# room-temperature ML-estimated volume per atom for NaTa₀.₆Nb₀.₄O₃
value = '11.71 Å^3'
Hi all, just a reminder that the ML-estimated volume per atom of Na4O17Ta6 is 12.30 Å³ per atom.
Meanwhile, the ML-estimated average volume per atom of Dy2Pt2O7 is 11.92 Å³.
ML-estimated volume per atom [CaCPt₂] = 15.56 Å³